Estimates, from a fitted model

For each compound: ML-estimated bulk modulus [GPa]; ML-estimated Debye temperature [kelvin]; ML-estimated enthalpy of formation [eV per atom]; ML-estimated temperature of fusion [K]; ML-estimated highest Raman-active frequency [cm^-1]
SbHZn2: 36.7, 224, 0.00, 580, 1400
Ba0.42Ni4Sb10.1Sn1.9: 79, 254, -0.25, 1000, 220
Ir0.16Ru0.84: 323, 512, -0.02, 2500, 250
Cd2GeSe4: 38.9, 193, -0.56, 1100, 280
NdS3Sm: 80, 286, -2.35, 1900, 330
strontium technetium hydride (Sr4TcH15): 32.6, 362, -0.45, 990, 1900
MnHoSiO3F3: 102, 435, -3.47, 1400, 910
Sr3(VTe4)2: 31.4, 160, -1.01, 1200, 270
Zn0.25Be0.75SiP2: 101, 595, -0.46, 1800, 600
dimagnesium carbide (Mg2C): 98, 795, -0.06, 1800, 410
barium silver fluoride (BaAgF3): 57, 224, -2.89, 1100, 370
Y2P3H3O9: 51, 387, -2.54, 1000, 2000